Estimates from a network trained on simulations:

crystal	symmetry	theory	remark	result
β-(Al0.25Ga0.75)2O3/β-Al0.25In0.25Ga1.5O3 heterostructure, (010) orientation, at the in-plane lattice constant of β-Al0.5Ga1.5O3	-	an ML model of a dielectric-dependent hybrid+SOC	this method failed a lab check	conduction band offset ΔEc (positive if lower in the first layer) -0.53 eV
lithium lanthanum arsenide (Li6LaAs3)	P2/c, monoclinic	ML-r²SCAN	-	static k value 22.6